tetragonal Na₁₈Fe₆S₅O₁₀ (space group I4̄m2, #119)
functional: ML-r²SCAN+U
G: 28.3 GPa

tetragonal Ba₃Tb₂O₅Cl₂ (space group I4/mmm, #139)
functional: ML-r²SCAN
G: 34.7 GPa